At the ML-HSE06 with spin–orbit coupling level, GaAs/Si (substrate: GaAs(110)) (remark: this method failed a lab check) shows a conduction band discontinuity ΔEc (positive if higher in Si) of -0.40 eV.
At the ML-HSE06 with spin–orbit coupling level, GaAs0.3125Sb0.6875/Al0.3125Ga0.6875Sb on GaP0.4375Sb0.5625(001) (remark: this method failed a lab check) shows a conduction band discontinuity ΔEc (positive if higher in Al0.3125Ga0.6875Sb) of 0.19 eV.
According to ML-HSE06 with spin–orbit coupling, In0.8125Ga0.1875As0.8125P0.1875/In0.6875Ga0.3125As0.5P0.5 (substrate: InP(001)) (remark: this method failed a lab check) has a conduction band discontinuity ΔEc (positive if higher in In0.6875Ga0.3125As0.5P0.5) of 0.18 eV.
At the ML-HSE06 with spin–orbit coupling level, InAs0.3125P0.6875/In0.5Ga0.5As0.25P0.75 on Ge(110) (remark: this method failed a lab check) shows a conduction band discontinuity ΔEc (positive if higher in In0.5Ga0.5As0.25P0.75) of 0.34 eV.
At the ML-HSE06 with spin–orbit coupling level, GaSb/AlAs1−xSbx (x = 0.8125) (substrate: GaSb(001)) (remark: this method failed a lab check) shows a conduction band discontinuity ΔEc (positive if higher in AlAs0.1875Sb0.8125) of 0.33 eV.
At the ML-HSE06 with spin–orbit coupling level, Zn0.375Mg0.625S0.9375Te0.0625/ZnSe0.8125Te0.1875 on Zn0.875Cd0.125Se(001) (remark: this method failed a lab check) shows a conduction band discontinuity ΔEc (positive if higher in ZnSe0.8125Te0.1875) of -0.28 eV.
According to ML-HSE06 with spin–orbit coupling, InxGa1−xAs (x = 0.5625)/In0.1875Al0.8125As0.75Sb0.25 (substrate: In0.75Al0.25As(001)) (remark: this method failed a lab check) has a conduction band discontinuity ΔEc (positive if higher in In0.1875Al0.8125As0.75Sb0.25) of 0.96 eV.
At the ML-HSE06 with spin–orbit coupling level, GaP0.625Sb0.375/Al0.125Ga0.875As on InP(001) (remark: this method failed a lab check) shows a conduction band discontinuity ΔEc (positive if higher in Al0.125Ga0.875As) of -0.29 eV.
According to ML-HSE06 with spin–orbit coupling, In0.1875Al0.3125Ga0.5As/Al0.875Ga0.125As0.6875Sb0.3125 (substrate: GaAs(001)) (remark: this method failed a lab check) has a conduction band discontinuity ΔEc (positive if higher in Al0.875Ga0.125As0.6875Sb0.3125) of -0.03 eV.
According to ML-HSE06 with spin–orbit coupling, GaSb/GaAs1−xSbx (x = 0.5) (substrate: InP(001)) (remark: this method failed a lab check) has a conduction band discontinuity ΔEc (positive if higher in GaAs0.5Sb0.5) of -0.39 eV.
At the ML-HSE06 with spin–orbit coupling level, Hg0.3125Zn0.375Cd0.3125S/Al0.75Ga0.25As0.375Sb0.625 (substrate: Si0.25Ge0.75(001)) (remark: this method failed a lab check) shows a conduction band discontinuity ΔEc (positive if higher in Al0.75Ga0.25As0.375Sb0.625) of 0.80 eV.
At the ML-HSE06 with spin–orbit coupling level, In0.625Ga0.375As0.375P0.625/In0.3125Al0.6875As0.875P0.125 on InP(001) (remark: this method failed a lab check) shows a conduction band discontinuity ΔEc (positive if higher in In0.3125Al0.6875As0.875P0.125) of 0.59 eV.
At the ML-HSE06 with spin–orbit coupling level, GaAs/In0.75Ga0.25As0.0625P0.9375 (substrate: GaAs(001)) (remark: this method failed a lab check) shows a conduction band discontinuity ΔEc (positive if higher in In0.75Ga0.25As0.0625P0.9375) of -0.08 eV.
At the ML-HSE06 with spin–orbit coupling level, AlxGa1−xAs (x = 0.125)/In0.125Ga0.875As0.3125Sb0.6875 (substrate: In0.49Ga0.51As(001)) (remark: this method failed a lab check) shows a conduction band discontinuity ΔEc (positive if higher in In0.125Ga0.875As0.3125Sb0.6875) of 0.20 eV.
At the ML-HSE06 with spin–orbit coupling level, ZnxCd1−xSe (x = 0.375)/Al0.5Ga0.5As0.25Sb0.75 (substrate: InP(001)) (remark: this method failed a lab check) shows a conduction band discontinuity ΔEc (positive if higher in Al0.5Ga0.5As0.25Sb0.75) of 0.94 eV.
At the ML-HSE06 with spin–orbit coupling level, In0.1875Al0.6875Ga0.125As0.375P0.625/MgS0.8125Se0.125Te0.0625 on InP(001) (remark: this method failed a lab check) shows a conduction band discontinuity ΔEc (positive if higher in MgS0.8125Se0.125Te0.0625) of 0.48 eV.
According to ML-HSE06 with spin–orbit coupling, AlxGa1−xAs (x = 0.125)/GaP (substrate: GaAs(001)) (remark: this method failed a lab check) has a conduction band discontinuity ΔEc (positive if higher in GaP) of -0.06 eV.
At the ML-HSE06 with spin–orbit coupling level, HgxMg1−xSe (x = 0.4375)/MgSe1−xTex (x = 0.3125) (substrate: In0.625Al0.375P(001)) (remark: this method failed a lab check) shows a conduction band discontinuity ΔEc (positive if higher in MgSe0.6875Te0.3125) of 1.19 eV.
According to ML-HSE06 with spin–orbit coupling, Si1−xGex (x = 0.5625)/Si0.875Ge0.09375Sn0.03125 (substrate: Si0.21875Ge0.78125(001)) (remark: this method failed a lab check) has a conduction band discontinuity ΔEc (positive if higher in Si0.875Ge0.09375Sn0.03125) of -0.36 eV.
According to ML-HSE06 with spin–orbit coupling, In0.1875Al0.0625Ga0.75As/CdxMg1−xS (x = 0.5625) (substrate: In0.5Ga0.5P(001)) (remark: this method failed a lab check) has a conduction band discontinuity ΔEc (positive if higher in Cd0.5625Mg0.4375S) of -0.01 eV.
According to ML-HSE06 with spin–orbit coupling, AlAs1−xSbx (x = 0.3125)/In0.75Ga0.25As0.3125P0.6875 (substrate: GaAs(001)) (remark: this method failed a lab check) has a conduction band discontinuity ΔEc (positive if higher in In0.75Ga0.25As0.3125P0.6875) of -0.28 eV.
According to ML-HSE06 with spin–orbit coupling, In0.5625Ga0.4375As0.3125P0.6875/In0.1875Ga0.8125As0.3125P0.6875 (substrate: GaAs(001)) (remark: this method failed a lab check) has a conduction band discontinuity ΔEc (positive if higher in In0.1875Ga0.8125As0.3125P0.6875) of 0.26 eV.
According to ML-HSE06 with spin–orbit coupling, Si0.28125Ge0.71875/Si0.71875Ge0.28125 on AlP(001) (remark: this method failed a lab check) has a conduction band discontinuity ΔEc (positive if higher in Si0.71875Ge0.28125) of -0.20 eV.
At the ML-HSE06 with spin–orbit coupling level, Si/Si1−xGex (x = 0.40625) (substrate: Si0.25Ge0.75(001)) (remark: this method failed a lab check) shows a conduction band discontinuity ΔEc (positive if higher in Si0.59375Ge0.40625) of 0.35 eV.